In place of calculations or measurements, all entries below give a machine-learned model's estimate of what the named method would yield. Some random noise has been added.

When the defect in Ge (Fd-3m) made by adding an extra Nb atom between lattice sites to the vacancy-centred NV cluster is treated with ML-HSE06, the attachment energy (one extra neutral interstitial joining a neutral cluster, positive if bound) is 4.3 eV.
The ML-HSE06 value of the interstitial trapping energy for the defect in Ge (Fd-3m) made by adding one Nb atom in an interstitial position to a vacancy with four Sb on neighbouring lattice sites (remark: all defects neutral) is 1.23 eV.
If you need the binding energy (neutral pair relative to its separate neutral parts, positive if bound) for the nearest-neighbour configuration of the Nb_Si substitutional defect and Fe on the Si sublattice in SiGe, ordered as zinc blende (the real alloy is random), ML-HSE06 gives 1.29 eV.
ML-HSE06 interstitial binding energy (relative to the existing neutral cluster and a distant neutral interstitial, positive if bound) for an extra Hf atom between lattice sites added to a complex of one vacancy and three N on adjoining lattice sites in Si (Fd-3m): about 2.47 eV.
Estimated interstitial trapping energy (energy before capture minus energy after, neutral charge states throughout) for an extra Ni atom between lattice sites held at a vacancy with four Be on neighbouring lattice sites in Ge (Fd-3m) (ML-HSE06): 1.8 eV.
If you need the defect-defect binding energy for SiGe, ordered as zinc blende (the real alloy is random) containing Sr substituting for Ge and the Br_Si substitutional defect as nearest neighbours (remark: all defects neutral), ML-HSE06 gives 3.7 eV.
The ML-HSE06 prediction for the interstitial binding energy (relative to the existing neutral cluster and a distant neutral interstitial, positive if bound) of silicon containing an extra N atom between lattice sites attached to the Mg4V complex is 3.04 eV.
Our ML-HSE06 estimate of the neutral-pair binding energy (positive when the pair is more stable than its separate neutral parts) for the nearest-neighbour pair of a single Zr interstitial and Cl substituting for Si in silicon is 2.6 eV.
In this work, the pair stabilization energy (energy saved by combining two neutral defects into a neutral complex) for SiGe, ordered as zinc blende (the real alloy is random) containing the Sr-on-Si substitution and a single Sc interstitial as nearest neighbours at the ML-HSE06 level is 2.6 eV.
Result for a vacant site bordered by four In in substitutional positions in Ge (Fd-3m) with an interstitial Na atom attached, ML-HSE06 level, interstitial detachment energy (cost of moving the added interstitial far from the cluster, all species neutral): 0.9 eV.
Going by ML-HSE06, the defect-pair binding energy (all species neutral, positive for attraction) for a pair of adjacent defects in Ge comprising the Ga_Ge substitutional defect and Na at an interstitial site should be about 1.0 eV.
System: Ag at an interstitial site adjacent to an extra Nb atom between lattice sites in Ge (Fd-3m); functional: ML-HSE06; association energy (energy released on pairing, with all species neutral): 0.87 eV.
The entry for Zr at an interstitial site attached to a vacancy with three Se on neighbouring lattice sites in Si (remark: all defects neutral) records the ML-HSE06 interstitial trapping energy as 1.9 eV.
The table lists the ML-HSE06 neutral-state binding energy for Pd occupying one Si site and Sb on the Si sublattice side by side in Si as 1.3 eV.
With ML-HSE06, the binding energy (neutral pair relative to its separate neutral parts, positive if bound) for SiGe containing the F-on-Ge substitution and one C atom in place of a host Ge atom as nearest neighbours is about 0.9 eV.
Result for Ru substituting for Ge and Y substituting for Si in adjacent positions in the SiGe (F-43m) lattice, ML-HSE06 level, binding energy (separated minus paired, all defects neutral): 1.7 eV.
ML-HSE06 | silicon containing one Zr atom in an interstitial position attached to a vacant site bordered by three Al in substitutional positions (remark: all defects neutral) | binding energy of the added interstitial | about 1.8 eV
